Rough figures, taken from calculations and perturbed at random

approximate HSE06 run on α-CaF2, Na on the Ca site next to a F_i interstitial finished: +1/0 thermodynamic level (from VBM) = 1.49 eV
approximate HSE06 run on alpha-quartz SiO2 [P3221], As on Si's site next to interstitial O finished: binding energy (positive if they attract) (As_Si(+1) + O_i(-1) → As_Si–O_i(0)) = 2.21 eV
approximate HSE06 run on hexagonal GaN, Fe_Ga-V_Ga complex finished: binding energy in the neutral charge state = 0.27 eV
approximate HSE06 run on germanium, one Ga atom in place of a host Ge atom immediately neighbouring an interstitial O atom finished: fixed-charge binding energy for Ga_Ge(-1) + O_i(0) → Ga_Ge–O_i(-1) = 0.05 eV
approximate HSE06 run on cubic BN, S_N substitutional defect with a vacant B site as its nearest neighbour (remark: S_N–v_B(0) has rearranged away from the named sites) finished: binding energy (positive if they attract) (between neutral defects) = 8.02 eV
approximate HSE06 run on HfSiO4 [I41/amd], Al atom occupying a Si site paired with B on the Si site (remark: Al_Si–B_Si can rearrange into a lower defect) finished: defect-pair binding energy for Al_Si(-1) + B_Si(+1) → Al_Si–B_Si(0) = 0.96 eV
approximate HSE06 run on sapphire (Al2O3), Y substituting for Al adjacent to interstitial O finished: thermodynamic charge transition level (+2/+1) from the valence band = 0.07 eV
approximate HSE06 run on diamond cubic Si [Fd-3m], extra F atom between lattice sites and the N_Si substitutional defect on neighbouring sites finished: energy released by the reaction N_Si(-1) + F_i(+1) → N_Si–F_i(0) = 1.89 eV
approximate r2SCAN run on ZrO2 [P21/c], mobile interstitial In [+3], monoclinic finished: migration barrier (within the (-1 0 2) plane) = 2.29 eV
approximate HSE06 run on zinc-blende GaAs, As on Ga's site next to B on Ga's site finished: binding energy evaluated at the valence band's top = -0.19 eV
approximate HSE06 run on rock-salt MgO, complex of Ga in place of one Mg atom and a H interstitial finished: pair binding energy at total charge -2 = 0.57 eV
approximate HSE06 run on 4H-SiC, C on Si's site next to P on Si's site finished: equilibrium binding energy at mid-gap = 0.46 eV
approximate r2SCAN run on ZnS [F-43m], interstitially diffusing Co [+2], zinc-blende, unpaired electrons: 3 finished: hopping barrier for long-range diffusion (in all three dimensions) = 1.06 eV
approximate HSE06 run on Hf0.5Zr0.5O2 in hafnia's polar orthorhombic form, with Hf and Zr in alternate (001) planes, Si in place of one Hf atom next to an O atom at an interstitial site finished: neutral binding energy = 1.54 eV
approximate r2SCAN run on zinc-blende InP, N atom at an interstitial site in the +1 charge state, unpaired electrons: 2 (remark: If the spin changes on the way, to 0 unpaired electrons, the barrier in r2SCAN could be as low as 1.08 eV; If the spin changes on the way, to 0 unpaired electrons, the barrier in HSE06 could be as low as 1.18 eV) finished: energy barrier for diffusion (excluding formation) (in all three dimensions) = 1.24 eV
approximate HSE06 run on InGaZnO4 [P2/m], N on O's site next to Zn on Ga's site, an ordered alloy finished: fixed-charge binding energy (q = -2) = -1.06 eV
approximate HSE06 run on β-Si3N4 [P63/m], O atom at an interstitial site beside C on the N site finished: pair binding energy (C_N(0) + O_i(0) → C_N–O_i(0)) = 1.92 eV
approximate HSE06 run on rutile SnO2, interstitially diffusing Sb [+3] finished: migration barrier (along [1 -1 0]) = 1.51 eV
approximate HSE06 run on 2H-AlN, nearest-neighbor pair of a nitrogen vacancy and the aluminum vacancy (remark: v_Al can rearrange into a lower defect) finished: binding energy (positive if they attract) (v_Al(+1) + v_N(+1) → v_Al–v_N(+2)) = 3.1 eV
approximate HSE06 run on rutile GeO2, nearest-neighbour pair of N on the O sublattice and a single F atom replacing O finished: +1/0 charge-state transition energy above the VBM = 1.59 eV
approximate HSE06 run on wurtzite ZnO [P63mc], Na on the Zn sublattice and an interstitial H atom side by side (remark: a level of Na_Zn may be missing) finished: equilibrium binding energy at the valence band's top = 1.1 eV
approximate r2SCAN run on bulk 2H-MoS2, diffusing Fe interstitials in the +1 charge state, unpaired electrons: 3 finished: diffusion barrier (within the (0 0 1) plane) = 0.76 eV
approximate HSE06 run on cubic Y2O3 [Ia-3], O vacancy next to an Y vacancy (remark: the host may rearrange around v_O–v_Y(+2)) finished: transition level above valence band (+2/-1) = 1.49 eV
approximate r2SCAN run on Mo [Im-3m], interstitial O diffusion, bcc finished: hopping barrier for long-range diffusion (in all three dimensions) = 0.42 eV
approximate r2SCAN run on SrTiO3, interstitial Ge atoms in charge state +4, tetragonal finished: migration barrier (in all three dimensions) = 0.93 eV
approximate HSE06 run on tetragonal SnO, potassium atom occupying a tin site paired with yttrium substituting for tin finished: binding energy in the neutral charge state = 0.8 eV
approximate r2SCAN run on GaP [F-43m], +2 state of S on the P site paired with a P vacancy, zinc-blende (remark: The guest and the vacancy have formal charges of one sign, so they may repel, and be kept together only by the definition) finished: kinetic barrier to long-range diffusion (in all three dimensions) = 2.94 eV
approximate HSE06 run on In0.5Ga0.5As, with In and Ga in alternate (001) planes (the real alloy is mostly random), nearest-neighbor pair of C replacing an As atom and C in place of one As atom finished: binding energy at E_F = the valence band's top = 1.6 eV
approximate HSE06 run on bixbyite In2O3, complex of a single Si atom replacing In and N occupying one O site at nearest-neighbour separation finished: binding energy of the +3 complex = 0.82 eV
approximate HSE06 run on monoclinic HfO2, S on the O site next to a H atom at an interstitial site (remark: a level of S_O–H_i may be missing) finished: binding energy for S_O(+2) + H_i(+1) → S_O–H_i(+3) = 0.4 eV
approximate r2SCAN run on La2O3, Pt on interstitial sites carrying total charge 0, hexagonal finished: rate-limiting migration barrier (within the (0 0 1) plane) = 1.23 eV
approximate HSE06 run on cuprite Cu2O, substitutional Zn on the Cu site and a single Zn atom replacing Cu side by side finished: fixed-charge binding energy for Zn_Cu(+1) + Zn_Cu(+1) → Zn_Cu–Zn_Cu(+2) = -0.44 eV